Estimates, from a fitted model

# ML-estimated Debye temperature [kelvin]; ML-estimated tensile modulus [GPa]; ML-estimated total thermal conductivity [W/(m K)]
SnHfAs2, 250 115 10.4
GeTl2I6O18, 210 42.1 0.91
TbCu2P2, 350 145 17.7
NiMn2Sr2P2O2, 320 125 3.31
Mn5CaAs2P2, 340 129 2.69
Gd0.5La0.5NaO8W2, 320 92 2.47
Tl4IrSmSi2, 170 69 8.8
Ga4NbV2, 450 227 7.7
SrPt0.95Pd0.05Si3, 360 143 22.7
Bi2Se0.02O2.98, 230 74 1.14
P6/mmm Eu2Si3Pt, 290 122 5.1
Au0.99Fe0.01, 160 73 213
Ge6La3OsPd20, 240 122 13.2
BeSiAs2, 460 142 63
Mn2.5Fe0.2Si0.5P0.8, 470 197 3.05
Mo8K5PH6S32, 200 22.1 1.33